{"compound": "Sr2SiSe4", "space_group": "Ama2", "method": "ML-r2SCAN", "me* [m₀]": 0.57}
{"compound": "GeC", "space_group": "R-3m", "system": "temperature: 300", "method": "ML-r2SCAN", "lattice contribution to the thermal conductivity at room temperature (directional average, single isotope per element, r2SCAN + BTE) [W/mK]": 108}
{"compound": "ErCa(SO4)(OH)3", "space_group": "Pnma", "method": "ML-r²SCAN+U", "mh [m₀]": 6.6}
{"compound": "Zn4BO5", "space_group": "#187", "method": "ML-r2SCAN", "bulk modulus B0 [GPa]": 148}
{"compound": "V2Nb3Al10Li5N20", "space_group": "#4", "system": "(001) surface plane", "method": "ML-r2SCAN", "γ_surf [J/m²]": 1.71}
{"compound": "InxAl1−xAs (x = 0.75)/AlxGa1−xSb (x = 0.625) heterojunction, (001) orientation, at the in-plane lattice constant of In0.3125Ga0.6875Sb", "method": "ML-HSE06 + spin-orbit coupling", "remark": "this method failed a lab check", "valence band offset (first layer relative to the second layer) [eV]": -0.27}
{"compound": "Pnnm FeP2(010) on P63mc GaN(10-10), fit 2", "method": "ML-r²SCAN+rVV10 with HSE06 band edges", "valence band offset (film relative to the substrate) [eV]": 0.96}
{"compound": "amorphous Sc0.8Y0.2O1.5/GaN interface", "method": "ML-r²SCAN with hybrid band edges", "remark": "a learned potential made the glass; this method failed a lab check", "conduction band offset (insulator relative to the semiconductor) [eV]": 1.63}